Crystal & Space group & System & Method & Remark & Formation energy ΔE$_{f}$ with the Fermi level at the center of the bandgap [eV] \\
\hline
ZnBaAsF & No. 129 & cerium incorporated on the zinc sublattice, at the chemical potential limit most favorable to the defect & ML-r2SCAN with HSE06 band edges & further charges may be stable & 1.94 \\
magnesium titanate (MgTiO$_{3}$) & No. 161 & praseodymium incorporated on the magnesium sublattice, at the chemical potential limit most favorable to the defect & ML-r2SCAN with HSE06 band edges & further charges may be stable & 0.22 \\